# Values estimated by a neural network for materials that may not exist

1. CuPd(110) deposited on Ti2N(101): ML-r2SCAN+rVV10 (remark: this method failed a lab check) work of separation 3.43 J/m2
2. ordered K1.75Rb0.25VSbS5 [Pmc2_1]: ML-r2SCAN+rVV10 and HSE06 total (electronic + ionic) dielectric constant 9.7
3. Zr4MoNi [F-43m], (110) surface: ML-r2SCAN meta-GGA work function Φ 3.51 eV
4. Li2CdSiSe3S [Cm]: ML-r2SCAN and r2SCAN+rVV10 ion-clamped dielectric constant 4.97
5. (210)-oriented Fe3Sc surface [Fm-3m]: ML-r2SCAN meta-GGA work function Φ 3.55 eV
6. LaAl0.25In0.75O3/Sr0.5Pb0.5Sn0.5Ti0.5O3 on PbSnO3(001): an ML model of a dielectric-dependent hybrid with spin–orbit coupling (remark: this method failed a lab check) conduction band step from LaAl0.25In0.75O3 to Sr0.5Pb0.5Sn0.5Ti0.5O3 -0.99 eV
7. (110)-oriented Nb5CuB3 surface [P4/mbm]: ML-r2SCAN meta-GGA surface energy 2.98 J/m2
8. (11-20)-oriented YNdW2N6 surface [R3]: ML-r2SCAN meta-GGA (remark: 4f levels left out) IP 5.42 eV
9. YAl3N4 [Cm], nitrogen-on-aluminum antisite: ML-HSE06 hybrid DFT (remark: further charges may be stable) acceptor level (0/-1) above Ev 2.32 eV
10. Ga0.625Al0.375As/Ga0.625In0.375P heterojunction, coherently strained to (110)-oriented GaAs: ML-HSE06 with spin–orbit coupling (remark: this method failed a lab check) conduction band step from Al0.375Ga0.625As to In0.375Ga0.625P -0.12 eV
11. NdWO3 [Pnma], oxygen diffusion via vacancies, ion charge: -2, path: the easiest: ML-r2SCAN+U on a learned potential's paths migration barrier 1.02 eV
12. Co16Ge15P [R3]: ML-r2SCAN meta-GGA predicted bandgap 0.00 eV
13. (001)-oriented CsMoB4 surface [P4/n]: ML-r2SCAN meta-GGA work function Φ 1.87 eV
14. Ir(110) on a Cu2CdSiTe4(001) substrate: ML-r2SCAN+rVV10 (remark: this method failed a lab check) work of separation 2.58 J/m2
15. (110)-oriented ScGa surface [P4/mmm]: ML-r2SCAN meta-GGA surface energy 1.20 J/m2
16. LiCo2PO6 [P1]: ML-r2SCAN+U effective mass of a hole (m*h) 6.4 m₀
17. PdNiTe4 [P2/m]: ML-r2SCAN+rVV10 rigidity modulus 26.7 GPa
18. Sr6Mg7Al7Ga4Si4 [P-4m2]: ML-r2SCAN meta-GGA plasma energy 3.36 eV
19. amorphous Ge75Al17La8 oxide: an ML model of a learned potential mass density 3.55 g/cm³
20. LiFe3(SeO4)2(OH)6 [C2]: ML-PBEsol+U total (electronic + ionic) dielectric constant 12.2
21. Cd2ZnO3 [Imm2], aluminum substitutional on zinc: ML-HSE06 hybrid DFT (remark: further charges may be stable) donor level (+1/0) above Ev 1.24 eV
22. Al3Re8B21Rh4 [P-62m]: ML-r2SCAN meta-GGA rigidity modulus 180 GPa
23. MnTh2N3 [Cmm2]: ML-r2SCAN, quasi-harmonic to first order r²SCAN orientation-averaged coefficient of linear thermal expansion at 300 K 7.4 ppm/°C
24. GaP0.125As0.875/AlAs heterojunction, coherently strained to (001)-oriented GaP0.75Sb0.25: ML-HSE06 with spin–orbit coupling (remark: this method failed a lab check) valence band step from AlAs to GaAs0.875P0.125 0.52 eV